# Learned estimates of DFT results for real and hypothetical materials (not simulated directly)

ML-r2SCAN+D3 run on amorphous Ge10As19Sb12Te59 (remark: a learned potential made the glass) finished: energy of formation per atom = 0.07 eV/atom
ML-GW (G₀W₀@r2SCAN) run on W2Te2OS in P21/c, no. 14 finished: estimated electronic band gap = 0.75 eV
ML-r2SCAN+rVV10 run on Cmcm Hf3AlN(001) on Ia-3 In2O3(100) (remark: this method failed a lab check) finished: work of separation = 3.71 J/m2
ML-r2SCAN+rVV10 run on HfGe2 in P6222, no. 180 finished: shear modulus μ = 95 GPa